ML estimates for possibly hypothetical materials:

Formula  Symmetry  System  Theory  Remark  Result
Ca3 Lu4 O9  P1, no. 1  -  ML-HSE06, on the structure from r2SCAN  -  optical dielectric constant ε∞ calculated with HSE06 3.55
Sr2Si  Pnma  N on Si's site  ML-HSE06  further charges may be stable  (+/0) level relative to the valence band maximum 0.61 eV
Cd8 Cr1 Ga3 O16  I-42m, no. 121  -  ML-r²SCAN  -  predicted E_gap 0.00 eV
Si2 Ti2 V1  P4/mbm, no. 127  (201) facet  ML-r²SCAN  -  work function 4.43 eV
Er3 Pt2 Si3  Cmcm, no. 63  -  ML-r²SCAN  -  shear modulus G 72 GPa
Fr5 In1 O4  Pmmn, no. 59  -  ML-r²SCAN  -  effective mass of holes 4.1 mₑ
At4 K3 Tl1  R-3m, no. 166  -  ML-r2SCAN+rVV10  -  shear modulus G 6.9 GPa
TaC (100)/1L MoSSe (Se side down)  -  -  ML-r2SCAN+rVV10  -  work of adhesion W_adh for rigid separation 0.64 J m-2